Estimates, from a fitted model

For each compound: ML-estimated static dielectric constant; ML-estimated total thermal conductivity [W/(cm K)]
Na3Cr4N11 is 11.0, 0.09
Pr2IrN2O2 is 19.8, 0.044
H4NO4F is 4.67, 0.013
Si2P2O is 9.3, 0.11
Ba2ScVS6 is 22.1, 0.0068
Li4Zr2Si3O12 is 10.2, 0.042
K2Mg2Ge2O7 is 7.4, 0.026
Cs12KCu3I19 is 5.9, 0.0037
SmYO3 is 20.9, 0.025
As2BaLi2O7 is 9.3, 0.019
KP2O5 is 5.5, 0.021
SrGeC3O9 is 6.6, 0.018
NaY(Ge2O5)2 is 10.1, 0.024
DyTaTiV2O11 is 19.7, 0.025
Si3Sb4 is 17.3, 0.059
BaCr2S4 (No. 227) is 11.6, 0.021
Rb0.95Cs0.05F is 6.3, 0.015
Cl7TlZn3 is 8.2, 0.0067
LaNiS3 is 22.0, 0.018
NaP5O8 is 5.8, 0.031
Te2O7Gd2 is 15.4, 0.018
C2/m Tl2Si1.5Ge0.5O7 is 10.9, 0.026
Cs2H3BiO4 is 11.2, 0.0068
Sr0.2Ba1.8YNbCe0.016O6.032 is 43.0, 0.027
B1.9Al0.1O3 is 5.1, 0.064
Cd2Si is 22.8, 0.074
La1.66Y0.34O3 is 18.5, 0.032
LiPRuO5 is 11.2, 0.050
CaCd2N2 is 22.2, 0.072
KSiBO4 is 5.7, 0.047
Ba3YbNb3O12 is 39.9, 0.016
K9Al4Co2F25 is 6.4, 0.024